Estimates for ideal, clean interfaces

At the ML-estimated r2SCAN+rVV10 level, Pm$\bar{3}$m YB$_{6}$(111) deposited on I4$_{1}$/amd YPO$_{4}$(110) (remark: this method failed a lab check: work of separation) shows a work of separation W$_{sep}$ of 1.14 J/m^2. According to ML-estimated r2SCAN+rVV10, Pm-3m Ti3AlN(110) on Pm-3m KZnF3(100) (remark: this method failed a lab check: work of separation) has a work of separation W$_{sep}$ of 2.52 J/m^2.